## EuYMn2VBO10 in Ima2, at 300 K
ML-r2SCAN results
median group speed of heat-conducting phonon modes: 3.1 km/s

## Ba2BiSbO6 in Fm-3m
ML-r2SCAN results
vibrational free energy at 50 K: 47 meV atom⁻¹

## As5CoPt4 in P4/mmm
ML-r2SCAN results
reflectivity for light of wavelength 450 nm: 53 %

## Sb2FeMnO6 in C2/m
ML-r2SCAN+U results
net magnetic moment μ: 0.00 μB/atom

## Cu5Al in C2/m
ML-r2SCAN results
energy width ΔE of the hyperbolic window: 0.00 eV

## RbTlNiCl6 in Imma
ML-r2SCAN+U results
ΔE to next VB (same spin): 0.04 eV

## CoAg2ZrF8 in Pmmm
ML-r2SCAN results
stiffness matrix element C12: 59 GPa

## Ag2MgBi in Fm-3m
ML-r2SCAN results
atomisation energy per atom including spin-orbit effects: 2.4 eV/atom

## HfC in P213
ML-r2SCAN results
ε_2^inter(1 eV): 26

## Y2Nb3Mo in R-3m
ML-r2SCAN results
stiffness matrix element C13: 91 GPa

## AlTiW2O8 in P-1
ML-r2SCAN+U results
mean sound velocity v_m: 4.1 km/s

## Cr3Sn3Po2Mo3O22 in P42nm
ML-r2SCAN results
Debye temperature (Θ_D): 531 K